# Values estimated by a neural network for real and hypothetical materials (not simulated directly)

[ML-r2SCAN] Tm4Si9Ni4Ge3 (space group R-3m): room-temperature resistivity = 25.7 μΩ·cm
[ML-PBEsol] MnPd (space group P4/mmm, no. 123): room-temperature resistivity = 10.9 μΩ·cm
[ML-r2SCAN] La3Cu4Si4 (space group Immm): room-temperature resistivity = 40.6 μΩ·cm
[ML-r2SCAN] GaPt5As (space group P4/mmm): room-temperature resistivity = 22.5 μΩ·cm
[ML-r2SCAN] BaCuMg2 (space group Pmma): room-temperature resistivity = 32.0 μΩ·cm
[ML-r2SCAN] Tl₄In₁₅Si₄Au₅ (space group C2/m, no. 12): room-temperature resistivity = 54 μΩ·cm
[ML-r2SCAN] CaGaSb (space group R3m): room-temperature resistivity = 60 μΩ·cm
[ML-r2SCAN] Ta₅GaN₆ (space group P6̄2m, no. 189): room-temperature resistivity = 37.6 μΩ·cm
[ML-PBEsol] Co₂Pt (space group P3̄m1, no. 164): room-temperature resistivity = 4.23 μΩ·cm
[ML-r2SCAN] TiPd₂CuAu (space group I4̄m2, no. 119): room-temperature resistivity = 19.1 μΩ·cm
[ML-r2SCAN] Co4Si3 (space group R3c): room-temperature resistivity = 52 μΩ·cm
[ML-r2SCAN] Pb2SbAt (space group R-3m): room-temperature resistivity = 72 μΩ·cm
[ML-r2SCAN] BaScZnIn₃Ni₂ (space group Cm, no. 8): room-temperature resistivity = 35.8 μΩ·cm
[ML-PBEsol + SOC] Mg₂Ba (space group P6̄2m, no. 189): room-temperature resistivity = 68 μΩ·cm
[ML-r2SCAN] Sr₁₅Te₁₂Pb₁₀Se₁₈ (space group C2/m, no. 12): room-temperature resistivity = 108 μΩ·cm
[ML-PBEsol + SOC] Tb6CoHgSe6 (space group P-3m1): room-temperature resistivity = 103 μΩ·cm
[ML-r2SCAN] ZrSiBe₄ (space group Cmmm, no. 65): room-temperature resistivity = 14.8 μΩ·cm
[ML-r2SCAN] YMn₂Ca₂ (space group P4/nmm, no. 129): room-temperature resistivity = 71 μΩ·cm
[ML-r2SCAN] BaMo₃Te₃ (space group Fm3̄m, no. 225): room-temperature resistivity = 161 μΩ·cm
[ML-r2SCAN] La4Lu4Ge4N3 (space group I4mm): room-temperature resistivity = 97 μΩ·cm
[ML-r2SCAN] LaPt2Al3 (space group P4/nmm): room-temperature resistivity = 27.7 μΩ·cm
[ML-r2SCAN] ZrVC₂ (space group R3̄m, no. 166): room-temperature resistivity = 49 μΩ·cm
[ML-PBEsol] Sc₅C₂ (space group P3̄m1, no. 164): room-temperature resistivity = 59 μΩ·cm
[ML-r2SCAN] Y₂Fe₃Ru (space group P6₃/mmc, no. 194): room-temperature resistivity = 64 μΩ·cm
[ML-r2SCAN] Pa₂OsAl₃ (space group P6₃/mmc, no. 194): room-temperature resistivity = 84 μΩ·cm
[ML-PBEsol] Mg2AlB5 (space group R-3m): room-temperature resistivity = 6.4 μΩ·cm
[ML-r2SCAN] Ca2In4Cu18Si3 (space group P6/mmm): room-temperature resistivity = 13.7 μΩ·cm
[ML-r2SCAN] Ti₈ON₇ (space group Fm3̄m, no. 225): room-temperature resistivity = 32.4 μΩ·cm
[ML-PBEsol + SOC] Ni₃Ge₄ (space group R3̄m, no. 166): room-temperature resistivity = 12.3 μΩ·cm
[ML-PBEsol + SOC] PdAg₂ (space group Pa3̄, no. 205): room-temperature resistivity = 3.66 μΩ·cm
[ML-r2SCAN] Ti₆MnGe (space group Pmma, no. 51): room-temperature resistivity = 131 μΩ·cm
[ML-r2SCAN] GeTa4N3 (space group P63/mmc): room-temperature resistivity = 52 μΩ·cm